Estimates for ideal, clean interfaces

## tetragonal Sn (110)/cubic ScF3 (110)
ML-predicted r²SCAN+rVV10 results
remark: this method failed a lab check: work of separation
W_sep: 0.3 J/m2

## rhombohedral PdCoO2 (01-15)/bcc Li (100)
ML-predicted r²SCAN+rVV10 results
W_sep: 3.59 J/m2